* tetragonal Cd1 Mg1 Te2 [I4̄2d, no. 122]: ML-r2SCAN+rVV10 estimated a_V (lowest direct gap) -4.0 eV
* cubic B2 O3 [Ia3̄, no. 206]: ML-r²SCAN estimated a_V (lowest direct gap) -1.7 eV
* FrAsTeO6 [P312]: ML-r²SCAN estimated a_V (lowest direct gap) -3.8 eV
* cubic Cl16 Ir3 Li8 Rh1 [F4̄3m, no. 216]: ML-r2SCAN+U estimated a_V (lowest direct gap) 0.1 eV
* La10V5SO29 [I4]: ML-r²SCAN estimated a_V (lowest direct gap) 0.7 eV
* monoclinic F1 Mo1 O4 Tl1 [C2/m, no. 12]: ML-r²SCAN estimated a_V (lowest direct gap) -1.5 eV
* monoclinic Ba3 F30 In2 Na12 [P2₁/m, no. 11]: ML-r²SCAN estimated a_V (lowest direct gap) 0.0 eV
* Tb2Cu(SO4)2(TeO3)2 [P-1]: ML-r²SCAN (remark: 4f levels left out) estimated a_V (lowest direct gap) -1.0 eV
* triclinic Ba2 O8 Se3 [P1̄, no. 2]: ML-r²SCAN estimated a_V (lowest direct gap) 1.2 eV
* orthorhombic Ba1 Ca3 Ge2 [Pmc2₁, no. 26]: ML-r²SCAN estimated a_V (lowest direct gap) 1.5 eV
* monoclinic Cl2 Ge10 H8 O1 P2 Pb1 [C2, no. 5]: ML-r2SCAN+rVV10 estimated a_V (lowest direct gap) 1.3 eV
* monoclinic As5 Ga1 Ge2 Na2 Zn1 [P2₁/c, no. 14]: ML-r2SCAN+rVV10 estimated a_V (lowest direct gap) -2.1 eV
* orthorhombic Cr1 Mo2 O9 [P2₁2₁2₁, no. 19]: ML-r²SCAN estimated a_V (lowest direct gap) -0.2 eV
* monoclinic B1 Se2 [P2₁/c, no. 14]: ML-r2SCAN+rVV10 estimated a_V (lowest direct gap) 1.0 eV
* tetragonal Ag10 Ba10 F10 S5 Se2 Te3 [P4mm, no. 99]: ML-r²SCAN estimated a_V (lowest direct gap) -2.0 eV
* orthorhombic O10 Pb2 Ti3 [Cmm2, no. 35]: ML-r²SCAN estimated a_V (lowest direct gap) -4.7 eV